ML-r²SCAN gives amorphous SiO2 with a crystalline Au3V overlayer (remark: a learned potential made the glass) an unrelaxed Wad of 0.44 J m⁻². ML-r²SCAN gives Mn7Nb8O24 [Pm] a bulk modulus of 156 GPa. ML-r²SCAN predicts that amorphous ZrO2 with a Ca3Ta overlayer, with 2 O/nm² at the interface (remark: a learned potential made the glass; this method failed a lab check) has an effective workfunction Φ_eff of 3.51 eV. an ML model of a dielectric-dependent hybrid + SOC gives the β-AlIn0.5Ga0.5O3/β-Al0.5In0.5GaO3 heterojunction, (010) orientation, at the in-plane lattice constant of β-In2O3 (remark: this method failed a lab check) a VBM of β-AlIn0.5Ga0.5O3 relative to β-Al0.5In0.5GaO3 of -0.23 eV. ML-GGA-PBEsol gives MnIn3Sn2 [Pn-3m, no. 224] a bulk resistivity at room temperature of 57 μΩ·cm. ML-HSE gives RbNaPH [P3m1] an estimated energy band gap of 2.00 eV. ML-r²SCAN gives amorphous aluminum silicon yttrium strontium oxide (Al0.46Si0.26Y0.24Sr0.04O1.61) (remark: a learned potential made the glass) an estimated band gap including tail states of 4.44 eV. ML-r²SCAN predicts that Mg6Ti2LaO5Br4 [P-3m1, no. 164] has an estimated energy band gap of 0.00 eV. ML-r²SCAN predicts that ZrB12 [Fm-3m] has a bulk resistivity at room temperature of 18.9 μΩ·cm. ML-r2SCAN+rVV10 predicts that Fm-3m Pt(110) on Pa-3 SrN2O6(110) (remark: this method failed a lab check) has a separation work of 0.64 J m⁻². ML-RPBE gives the (1 1 0) facet of RuAl3Si2 [Pbcn, no. 60] an energy of hydrogen adsorption with the revised Perdew–Burke–Ernzerhof (RPBE) functional of -0.44 eV. ML-r²SCAN predicts that Ca3Te2Pd4Au12 [Cm] has an intraband plasma frequency of 3.29 eV. ML-r2SCAN+rVV10 on a learned potential's paths gives migration of the Na interstitial in Na6ScSn4Hg3Se15 [Pmn21, no. 31] (path: the easiest) an activation barrier for hopping of 0.32 eV. ML-r²SCAN gives amorphous Mo81W19 (remark: a learned potential made the glass) a formation energy of 0.36 eV/atom. ML-r2SCAN with HSE06 band edges gives a Ni4B3 contact on GaP(001) (remark: this method failed a lab check) an n-type SBH of 1.19 eV. ML-r²SCAN predicts that the (110) surface of AlAs [F-43m] (from the bulk band edges) has an IP of 5.58 eV.